Estimated by a model fitted to DFT

film of MAX-phase Ti2AlN(0001) on orthorhombic ScGe(010) | estimated r²SCAN+rVV10 | work of separation 3.03 J/m²